formula	symmetry	case	theory	remark	result
(301) Sn8SeS6O surface	Pca21	-	ML-RPBE	-	DFT-RPBE COOH adsorption energy 0.13 eV
CdTe(110)/CoIn3 interface	-	-	ML-DFT (r2SCAN)	-	interfacial energy 0.47 J m-2
strontium manganese tin oxide (SrMn2SnO6)	R3	-	ML-DFT (r2SCAN)	-	CBM effective mass 1.25 mₑ
In(O2)F4	C2/m	(100) surface	ML-r2SCAN+rVV10	-	E_vac − E_VBM 8.39 eV
ZrRu2 on GaN(0001)	-	-	ML-r2SCAN with HSE06 band edges	this method failed a lab check	n-SBH 0.66 eV
beryllium barium germanide (BeBaGe)	P63/mmc	Be vacancy diffusion, path: the easiest	ML-r2SCAN on a learned potential's paths	-	diffusion energy barrier 1.60 eV
Bi16SeS7F32	P212121	-	ML-DFT (r2SCAN)	-	hole effective mass 5.3 mₑ
I41md NbP(001) on Fm-3m Rb2PtCl6(111)	-	-	ML-r2SCAN+rVV10 with HSE06 band edges	this method failed a lab check	n-SBH 0.49 eV
MgAlScCO6	Pmc21	-	ML-DFT (r2SCAN)	-	optical dielectric constant 3.30
strontium gallium telluride (Sr2Ga2Te5)	I212121	-	ML-DFT (r2SCAN)	-	CBM effective mass 0.33 mₑ
silver cadmium aluminum selenide (AgCd2AlSe4)	R3m	(01-15) face, from the bulk band edges	ML-hybrid DFT (HSE06)	-	E_vac − E_VBM 5.75 eV
Ti0.9Ca0.1O1.9/GaN heterojunction	-	-	ML-r2SCAN with hybrid band edges	a learned potential made the glass; this method failed a lab check	conduction band offset Ec(Ti0.9Ca0.1O1.9) − Ec(GaN) 0.72 eV